These calculated values have been blurred a little, so none is exact.

Based on approximate DFT (r2SCAN), the metastable transition level above valence band (+1/0) for the N_O–Nb_Zr pair in monoclinic zirconia (#14) is estimated at about 0.69 eV.
Here the metastable transition level above valence band (+4/+3) for interstitial N next to interstitial N in monoclinic HfO2 (P21/c) is given by approximate DFT (r2SCAN) as 0.99 eV.
With exchange and correlation described by approximate hybrid DFT (HSE06), the metastable transition level above valence band (0/-1) for interstitial H in wurtzite BeO (P63mc) is about 5.0 eV.
Approximate hybrid DFT (HSE06) puts the metastable transition level above valence band (-1/-2) for Al on Si's site next to interstitial H in Si2N2O (Cmc21) at 4.07 eV.
Estimated metastable transition level above valence band (-1/-2) for the C_O–Ca_Ga pair in monoclinic gallium oxide (approximate hybrid DFT (HSE06)): 3.8 eV.
If you need the metastable transition level above valence band (0/-1) for the C_O–Ca_Al pair in sapphire (alumina), approximate hybrid DFT (HSE06) gives 3.7 eV.
[approximate DFT (r2SCAN)] The metastable transition level above valence band (-3/-4) for the W_Hf–Y_Hf pair in monoclinic HZO (HfZrO₄) (#7, ordered alloy) (remark: some electrons of W_Hf–Y_Hf(-4) may be the host's own) is 4.48 eV.
Checked the approximate hybrid DFT (HSE06) metastable transition level above valence band (+1/0) for the Nb_Ti–V_Ti pair in anatase (titanium dioxide) (remark: the host may rearrange around Nb_Ti–v_Ti(+1); the host may rearrange around Nb_Ti–v_Ti(0)) and got about 1.9 eV.
In this work, the metastable transition level above valence band (+4/+3) for the F_O–S_O pair in monoclinic gallium oxide at the approximate hybrid DFT (HSE06) level is 0.7 eV.
For the metastable transition level above valence band (+2/+1) of the Cl_Se–Hᵢ pair in zincblende zinc selenide (#216) (remark: Cl_Se–H_i(+2) is lower with its parts further apart), approximate DFT (r2SCAN) yields about 1.2 eV.
The approximate hybrid DFT (HSE06) result for the metastable transition level above valence band (0/-1) of the V_In–V_O pair in bixbyite indium oxide (#206) is about 1.01 eV.
For Zn on Al's site next to interstitial H in α-Al2O3 (R-3c), the approximate DFT (r2SCAN) metastable transition level above valence band (0/-1) is 5.8 eV.
